Machine-learning estimates, not calculations

Q: What does estimated r²SCAN+rVV10 give for a hexagonal SrCuAs(112̄0)/cubic LiI(111) junction?
A: The work per unit area to separate the interface into two free surfaces is 0.78 J m⁻².

Task: estimate the estimated r²SCAN+rVV10 result for P63/mmc Zr(0001) on Pm-3m KZnF3(110) (remark: this method failed a lab check: work of separation).
Answer: work per unit area to separate the interface into two free surfaces 2.29 J m⁻²